Crystal; Symmetry; Theory; Colour parameter L*
Be3Cr9Co6Tc5Ru2; R3m; ML-r²SCAN; 84
Zn6Cu2SnB5Rh3; P4/nmm, tetragonal; ML-r²SCAN; 80
La2NiCa; Amm2; ML-r²SCAN; 80
Ba2Ca3Zn; P3_121, trigonal; ML-r²SCAN; 83
NiPdY; Pnma, orthorhombic; ML-r²SCAN; 79
Y2Pd5Ru; Pbam, orthorhombic; ML-r²SCAN; 75
Ba3Sr4LaCu8; P4/mbm, tetragonal; ML-r²SCAN; 71
Mg5Zr5B4Te2; P4/nmm, tetragonal; ML-r²SCAN; 74
YIn6Rh4; P-6m2, hexagonal; ML-r²SCAN; 79
Pd8BiHf2; C2/m, monoclinic; ML-r²SCAN; 77
Ba4ScGaAg6Ge2Au6; C2/m, monoclinic; ML-r²SCAN; 79
Zr5Ta; P-62m, hexagonal; ML-r²SCAN; 82
ZrIn5Ga2; P4/mmm, tetragonal; ML-r²SCAN; 88
Ca4MoAs6Ru2Rh7; R3m, rhombohedral; ML-r²SCAN; 78
Y2Al6Ga3Cu7Au; Imm2, orthorhombic; ML-r²SCAN; 80
TiInAg4; P4/mmm; ML-r²SCAN; 80